{"formula": "Ba2Cu3PdZn4", "sg": "No. 115", "xc": "ML-r²SCAN", "interband contribution to ε2 at 0.5 eV": 75}
{"formula": "LaIrAuGe2", "sg": "I-4m2", "xc": "ML-r²SCAN", "interband contribution to ε2 at 0.5 eV": 57}
{"formula": "CrEu2LiO5", "sg": "No. 71", "xc": "ML-r2SCAN+U", "interband contribution to ε2 at 0.5 eV": 5.3}
{"formula": "CrMn4Sc", "sg": "No. 216", "xc": "ML-r²SCAN", "interband contribution to ε2 at 0.5 eV": 49}